Surrogate-model predictions

compound, space group, system, functional, remark, result
θ-Al2O3, -, "germanium hopping between interstitial positions, doubly positive", ML-r2SCAN, -, migration barrier 0.9 eV
4H-CSi, -, gallium–calcium defect pair (Ga_Si–Ca_C), ML-predicted HSE06, -, "pair binding energy (Fermi level in the middle of the gap, positive = bound) 0.76 eV"
low quartz (O2Si), -, lithium–germanium defect pair (Li_i–Ge_Si), ML-HSE06, -, "pair binding energy ((Ge_Si-Li_i) (q = +1) formed from Ge_Si (q = 0) + Li_i (q = +1), positive = bound) 0.02 eV"
diamond cubic Si, Fd-3m, vacancy of Si next to interstitial Mn, ML-HSE06, shallow levels aren't counted, (-/0) thermodynamic transition level above the valence band edge 0.89 eV
m-HfO2, -, copper–aluminum defect pair (Cu_i–Al_Hf), ML-HSE06, -, "pair binding energy ((Al_Hf-Cu_i) (q = +1) formed from Al_Hf (q = -1) + Cu_i (q = +2), positive = bound) 1.53 eV"
HfO4Zr, #7, "lithium–antimony defect pair (Li_i–Sb_Zr), ordered alloy structure", ML-predicted HSE06, -, "pair binding energy (Fermi level at the host's own trapped hole's level, positive = bound) 0 eV"
wurtzite GaN, P63mc, Sn on Ga's site next to interstitial K, ML-predicted HSE06, shallow levels aren't counted, (0/2+) thermodynamic transition level above the valence band edge 3.09 eV
h-BN, -, copper–aluminum defect pair (Cu_i–Al_B), ML-HSE06, -, "pair binding energy ((Al_B-Cu_i) (q = +2) formed from Al_B (q = 0) + Cu_i (q = +2), positive = bound) 0.51 eV"